Machine-learning estimates, not calculations

When the tetragonal Ta<sub>2</sub>B(101)/tetragonal PdHg(110) interface is calculated with surrogate r2SCAN+rVV10, the ideal work of separation (W<sub>sep</sub>) is 3.2 J/m2. When the cubic AgCl(100)/rhombohedral RbLaO<sub>2</sub>(10-14) interface is calculated with surrogate r2SCAN+rVV10, the ideal work of separation (W<sub>sep</sub>) is 0.9 J/m2. We ran surrogate r2SCAN+rVV10 on La(001) on top of FeB-type TiB(101) (remark: this method has passed no lab check, and failed one on pairs that react) and found that its separation work is 2.8 J/m2. We ran surrogate r2SCAN+rVV10 on the TaN(10-10) [P-6m2]/cubic Fe(110) interface and found that its ideal work of separation (W<sub>sep</sub>) is 3.3 J/m2.